Rough figures, taken from calculations and perturbed at random.

The predicted segregation energy relative to the bulk for sample 11 of the junction between amorphous Ti0.50Si0.50 and the underlying Si with one Sb atom in an interstice of the film (site 1, coordination shell of 3 Ti and 5 Si), using approximate r2SCAN (VASP, relaxed, spin orbit: False), is -0.55 eV.
In the approximate r2SCAN+rVV10 with HSE06 band edges description of 1L-WSeTe/1L-MoSeTe, the band offset CBM(WSeTe) − CBM(MoSeTe) is about 0.71 eV.
Next is F on O's site next to N on O's site in MgO (Fm-3m), where approximate DFT-HSE06 puts the Eb for neutral defects (positive if bound) at 4.91 eV.
Approximate DFT-r2SCAN ΔE_seg (bulk Ge → interface) for Ge on (001) Si with B substitution for either Ge or Si at the interface (0.84·10¹⁴ at./cm²): about 0.10 eV.
The approximate DFT-HSE06 number for the change in the band offsets of AlN relative to GaN of H as an interstitial at the interface of AlN on GaN(0001) (2.85×10¹⁴ per cm²) is -0.17 eV.
Next is the (V_Ge + P_Ge) complex in zinc-blende GeSi (ordered alloy structure) (remark: P_Ge–v_Ge(0) can rearrange into a lower defect; P_Ge–v_Ge can rearrange into a lower defect; v_Ge(0) can rearrange into a lower defect), where approximate DFT-HSE06 puts the Eb for neutral defects (positive if bound) at about 0.43 eV.
Question: For Fm-3m Ni(110) on P6/mmm Li3N(10-10) (remark: this method failed a lab check: a barrier's change between two metals on one substrate), what is the φBp in approximate r2SCAN+rVV10 with HSE06 band edges? Answer: about 1.5 eV.
For a system consisting of In0.375Al0.625N/GaN on GaN(10−10), the approximate HSE06 + spin-orbit coupling band offset CBM(GaN) − CBM(In0.375Al0.625N) is 0.4 eV.
In this work, the minimum segregation energy for S in Rh at 850 K at the approximate DFT-r2SCAN level is -1.84 eV.
In the approximate DFT-HSE06 description of Ga on Zr's site next to N on O's site in monoclinic ZrO2 (P21/c), the Eb for neutral defects (positive if bound) is about 3.0 eV.
Q: What is the approximate DFT-r2SCAN work of adhesion Wad for rigid separation for Ru3Bi on amorphous SiO2 (remark: a learned potential made the glass)? A: 0.20 J/m2.
